Machine-learning estimates, not calculations

surrogate DFT-HSE06 gives a defect pair of O-site As and Hf-site Y (As_O–Y_Hf) in monoclinic hafnia (remark: shallow levels aren't counted) an ε(+6/+4) − E_v of 1.09 eV.

estimated DFT-HSE06 gives a defect pair of C-site Bi and Si-site Cr (Bi_C–Cr_Si) in 4H-silicon carbide an E_bind for Fermi energy at the valence band edge (positive means attraction) of 0.63 eV.